Surrogate-model predictions

According to estimated r2SCAN+rVV10, Ibam SiS2(110) on P4/nmm WO3(001) has an ideal work of separation (W_sep) of 0.19 J m⁻².
At the estimated r2SCAN+rVV10 level, tetragonal AlGaAs2(100) [zincblende (110)] with a hexagonal LaCu2(10-11) overlayer (remark: this method failed a lab check: work of separation) shows an ideal work of separation (W_sep) of 1.55 J m⁻².
At the estimated r2SCAN+rVV10 level, rhombohedral MgB9N(0001) with a body-centered tetragonal In(101) overlayer (remark: this method failed a lab check: work of separation) shows an ideal work of separation (W_sep) of 1.28 J m⁻².
According to estimated r2SCAN+rVV10, Pm-3m VTc(100) on Cmce Ga(111) has an ideal work of separation (W_sep) of 4.24 J m⁻².
According to estimated r2SCAN+rVV10, hexagonal Pr(0001) with a cubic ScPt3(110) overlayer has an ideal work of separation (W_sep) of 3.94 J m⁻².
According to estimated r2SCAN+rVV10, MoSi2-type OsAl2(101) with a cubic Laves phase PrPt2(110) overlayer (remark: this method failed a lab check: work of separation) has an ideal work of separation (W_sep) of 3.47 J m⁻².
According to estimated r2SCAN+rVV10, cubic TmMg(100) with a tetragonal SrNb4O6(001) overlayer has an ideal work of separation (W_sep) of 2.39 J m⁻².
According to estimated r2SCAN+rVV10, rhombohedral NaLuS2(10-14) with an orthorhombic LaYO3(001) overlayer has an ideal work of separation (W_sep) of 1.13 J m⁻².
At the estimated r2SCAN+rVV10 level, cubic YH2(110) with a cubic YB12(110) overlayer shows an ideal work of separation (W_sep) of 3.12 J m⁻².
At the estimated r2SCAN+rVV10 level, CsCl-type HoHg(111) with an orthorhombic V2C(010) overlayer shows an ideal work of separation (W_sep) of 3.28 J m⁻².
According to estimated r2SCAN+rVV10, the Sr2TiO4(001) (K2NiF4 structure)/Cd(0001) interface (remark: this method failed a lab check: a work of adhesion's change between two substrates) has a separation work of 0.64 J m⁻².
At the estimated r2SCAN+rVV10 level, Cmcm ZrSi2(001) on Fd-3m LaRh2(110) shows an ideal work of separation (W_sep) of 3.87 J m⁻².